These notes report only estimates from a machine-learned model of what the named methods would give, not calculations or measurements. Some random noise has been added.

Evaluating the pairing energy for neutral pair from neutral constituents (energy cost of separating the pair) for the Ag-Mg pair (AgGe–MgGe) in zincblende SiGe (an ordered alloy) with ML-HSE gives 0.6 eV.
The table lists the ML-r2SCAN+rVV10 separation energy per unit area (after relaxation, impurity kept on the side that minimizes the energy) for a layer of Mo(110) on a substrate of Nb₂O₅(111) with C at a coverage of 1 ML sandwiched between them (remark: this method failed a lab check: a work of adhesion's change between two substrates) as about 0.60 J/m^2.
ML-r2SCAN+rVV10 puts the relaxed film-substrate work of separation for the W(110)/Nb₂O₅(111) interface after the addition of F impurities at 7.9e14 cm⁻² (remark: this method failed a lab check: a work of adhesion's change between two substrates) at 0.8 J/m^2.
The predicted interfacial segregation energy for a single Al atom replacing Si at the Si(110) face beneath a layer of RhSi (remark: an idealized interface), using ML-r²SCAN, is about -1.3 eV.
This section concerns interstitial Cu in the interfacial region of Mo₃Ge/Si(111) (remark: an idealized interface), whose interface segregation energy (referenced to the dopant inside the semiconductor, negative if the best interface site attracts it) in ML-r²SCAN is -1.9 eV.
In this work, the binding energy of the complex (positive if bound) for neutral pair from neutral constituents for a nitrogen interstitial complexed with a vacant gallium site (Nᵢ–Va_Ga) in wurtzite gallium(III) nitride at the ML-HSE level is 3.8 eV.
Method: ML-HSE; property: binding energy (positive if they attract) (between neutral defects); structure: a Sr–B defect pair (Sr_Si–B_Ge) in zinc blende SiGe (ordered alloy); value: about 1.1 eV.
Modelling a single Zn interstitial held at a vacancy whose nearest neighbours include three As in diamond-cubic Ge (Fd-3m) with ML-HSE, one finds that the trapping energy (energy released when the neutral cluster binds one more neutral interstitial) is about 4.1 eV.
For reference, the ML-r²SCAN work of separation (relaxed separated slabs minus the joined interface, per unit area, with the impurity on its preferred side) for the In(101)/Ta₂O₅(111) boundary decorated with Zr at a coverage of 1/3 ML (remark: not checked against measurements) is 0.79 J/m^2.
ML-HSE pairing energy (neutral defects, positive means attraction) for the complex formed by Si-site N and Ge-site Ru in zinc-blende SiGe (an ordered alloy): 1.9 eV.
